# Predictions of a model fitted to DFT for real and hypothetical materials

## Ni3GeBi3S5 (P-1)
ML-DFT-r2SCAN results
Debye temperature from the mean phonon frequency: 349 K

## Nb₆RhAg₂ (P-62m)
ML-DFT-r2SCAN results
DOS at EF: 0.81 per eV per atom